crystal, symmetry, case, functional, remark, result
Sr2Rh4PdCr3, "P-4m2, no. 115", -, ML-r2SCAN, -, colour CIELAB (L*) 79
Ga2GeO5, "C2/m, no. 12", -, ML-r2SCAN, -, minimum lattice thermal conductivity 1.6 W/(m K)
Ba2CeCu4O8, "Cmmm, no. 65", -, ML-r2SCAN, -, wavelength (dip in reflectance) 513 nm
NdGaZrO5, "C2/c, no. 15", -, ML-r2SCAN, -, highest polar longitudinal frequency 757 cm-1
Ba2Zr6Cd3Cu6Rh, "P-62m, no. 189", -, ML-r2SCAN, -, Debye temperature 240 K
Ca2InS4(001) slab, "P-1, no. 2", -, ML-r2SCAN+rVV10, -, tensile surface stress averaged over directions 0.1 N/m
BiGaS3, P21/m, -, ML-r2SCAN+rVV10, -, hole mass (along c) 2.0 m_e
Ag3PSe4, "I-42m, no. 121", missing silver atom (v(Ag)), ML-r2SCAN with HSE06 band edges, further charges may be stable, transition level below conduction band (0/-1) 1.2 eV